| crystal | space group | system | functional | remark | result |
|---|---|---|---|---|---|
| BaBiLiTe3 | P21/m, no. 11 | - | ML-r2SCAN and r2SCAN+rVV10 | - | static dielectric constant 25 |
| cubic Li (110) on tetragonal Pb2ZrTiO6 (110) [perovskite (100)] | - | - | ML-r2SCAN+rVV10 with HSE06 band edges | this method failed a lab check | electron barrier 0.2 eV |
| HfN2Sr | P4/nmm, no. 129 | interstitial strontium | ML-r2SCAN with HSE06 band edges | further charges may be stable | transition level above valence band (+1/0) 2.5 eV |
| F4K2OTe | C2/c, no. 15 | - | ML-r2SCAN | - | hole mass 17 m_e |
| trigonal TiSe2 (0001) on orthorhombic Bi2TeO5 (100) | - | - | ML-r2SCAN+rVV10 with HSE06 band edges | this method failed a lab check | electron barrier 2.3 eV |
| Zn2V2Si3O12 | I-42d | - | ML-r2SCAN+U+rVV10 | - | formation energy -2.6 eV per atom |
| BeCuGa2O6 | C2, no. 5 | (201) surface | ML-r2SCAN | - | ionization potential 6.9 eV |
| β-Al0.5In0.25Ga1.25O3/β-Al1.5In0.25Ga0.25O3 heterojunction on a (010) β-Al0.5In0.5GaO3 substrate | - | - | an ML model of a dielectric-dependent hybrid with spin–orbit coupling | this method failed a lab check | electron barrier from the first layer into the second 0.7 eV |